Please note that all values here are machine-learned estimates of the indicated method's results, not actual calculations or measurements. Some random noise has been added.

The estimated HSE06 value of the complex binding energy (sum of the two neutral formation energies minus that of the neutral pair) for W at a site normally held by Ge as a nearest neighbour of the Pd interstitial in germanium is 1.3 eV.
Note that the estimated HSE06 attachment energy (one extra neutral interstitial joining a neutral cluster, positive if bound) for one N atom in an interstitial position trapped by the vacancy-dopant cluster BV in silicon is 4.50 eV.
The attachment energy (one extra neutral interstitial joining a neutral cluster, positive if bound) that estimated HSE06 assigns to Cu at an interstitial site bound to a vacancy decorated with one Zn on adjacent substitutional sites in Si is about 2.9 eV.
For the Ti_i defect held at a vacancy with two Ga on neighbouring lattice sites in germanium, we find the estimated HSE06 trap binding energy (last interstitial only, all species neutral, positive if trapped) to be about 2.6 eV.
Estimated HSE06 | the 1NN complex of one B atom in place of a host Ge atom with substitutional Pt on the Ge site in SiGe | pair dissociation energy (energy needed to split the neutral pair into isolated neutral defects) | 0.2 eV
Within the estimated HSE06 approximation, the full dissociation energy (cost of separating the cluster into a vacancy and individual dopants, all neutral) for the vacancy-dopant cluster Al2SeV in germanium takes the value 3.5 eV.
The estimated HSE06 value of the interstitial binding energy (relative to the existing neutral cluster and a distant neutral interstitial, positive if bound) for one Na atom in an interstitial position trapped by the dopant-decorated vacancy In4V in Ge is about 1.1 eV.
Turning to the first-neighbour pair formed by interstitial F and Co occupying one Ge site in SiGe (remark: all defects neutral), the estimated HSE06 pair binding energy amounts to about 1.11 eV.
For the Cr interstitial next to interstitial Na in silicon (remark: all defects neutral), we find the estimated HSE06 defect-pair binding energy to be 0.8 eV.
Here the interstitial trapping energy for the Mo_i defect attached to a vacancy whose nearest neighbours include four Ga in silicon (remark: all defects neutral) is given by estimated HSE06 as 1.99 eV.
As for Cd on the Si sublattice directly beside Na on the Ge sublattice in SiGe, ordered as zinc blende (the real alloy is random), the neutral-state binding energy with estimated HSE06 comes out at 1.79 eV.
Method: estimated HSE06; property: defect binding energy (pair and separate parts all uncharged, positive means bound); structure: Pt substituting for Ge adjacent to an interstitial W atom in SiGe, ordered as zinc blende (the real alloy is random); value: about 2.3 eV.
We report the estimated HSE06 neutral-state binding energy for a single Ni interstitial immediately neighbouring Hf on the Si sublattice in SiGe, ordered as zinc blende (the real alloy is random) as about 0.90 eV.
